Machine-learning estimates, not calculations

{"formula": "2H-MoS2", "sg": "P63/mmc, no. 194", "case": "B substituting for Mo paired with P substituting for S", "xc": "estimated hybrid DFT (HSE06)", "binding energy (p-type limit, EF = Ev, energy cost of separating the pair) [eV]": 1.21}
{"formula": "zinc-blende GaSb", "sg": "F-43m", "case": "F on Sb's site next to Si on Sb's site", "xc": "ML-predicted hybrid DFT (HSE06)", "binding energy (F(Sb) (q = 0) + Si(Sb) (q = -1) -> (F(Sb)-Si(Sb)) (q = -1), energy cost of separating the pair) [eV]": 0.12}